Rough figures, taken from calculations and perturbed at random

Compound, Symmetry, System, Theory, Remark, Result
diamond cubic Si, Fd-3m, nearest-neighbour pair of C substituting for Si and a vacancy on the Si sublattice, approximate HSE06, -, fixed-charge binding energy for C_Si(0) + v_Si(-1) → C_Si–v_Si(-1) 0.65 eV
monoclinic HfO2, P21/c, N on the O site next to a Si atom occupying a Hf site, approximate HSE06, -, pair binding energy at total charge -1 0.44 eV
4H-SiC, -, substitutional Ge on the Si site next to the O-on-C substitution, approximate HSE06, -, thermodynamic charge transition level (+2/+1) from the valence band 2.13 eV
HfZrO4, Pc, "Y_Zr substitutional defect next to Ga at a site normally held by Hf, an ordered alloy", approximate HSE06, -, neutral complex dissociation energy 1.83 eV
α-Al2O3, -, vacancy on the Al site, approximate HSE06, v_Al(+2) can rearrange into a lower defect; the host may rearrange around v_Al(+2); the host may rearrange around v_Al(+1); v_Al can rearrange into a lower defect, +2/+1 thermodynamic level (from VBM) 0.96 eV
alpha-GaN, -, 1NN complex of P at a site normally held by N with a single Sc atom replacing Ga, approximate HSE06, -, binding energy with the Fermi level at mid-gap -0.18 eV
Ga2O3, C2/m, "B hopping via vacancies, β-phase, on Ga's site, paired with a vacancy of Ga, charge -3", approximate r2SCAN, -, energy barrier for diffusion (excluding formation) (along [0 1 0]) 1.89 eV
"SiGe, ordered as zinc blende (the real alloy is random)", -, P at a site normally held by Si paired with a vacant Si site at nearest-neighbour distance, approximate HSE06, P_Si–v_Si(+1) can rearrange into a lower defect; P_Si–v_Si can rearrange into a lower defect; at or just beyond a band edge in HSE06, energy of the +2/+1 transition above the valence band top -0.19 eV
monoclinic ZrO2, -, Hf_Zr-O_i pair, approximate HSE06, -, binding energy (positive if they attract) (Hf_Zr(0) + O_i(+2) → Hf_Zr–O_i(+2)) -0.34 eV
hexagonal La2O3, -, Zr at a site normally held by La with Si at a site normally held by La as its nearest neighbour, approximate HSE06, the host may rearrange around Si_La–Zr_La(-2), pair binding energy (Si_La(-1) + Zr_La(-1) → Si_La–Zr_La(-2)) 1.22 eV
2H-AlN, -, Ga on Al's site next to interstitial H, approximate HSE06, -, thermodynamic +1/-1 level above the valence band 3.18 eV
fluorite CaF2, -, nearest-neighbour configuration of Na at a site normally held by Ca and Na at a site normally held by Ca, approximate HSE06, -, binding energy in the neutral charge state 0.66 eV